Compound & Method & Remark & Work of separation [J/m²] \\
\hline
cubic CoAl(110) grown on cubic CeO$_2$(110) & ML-r²SCAN+rVV10 & this method failed a lab check & 1.8 \\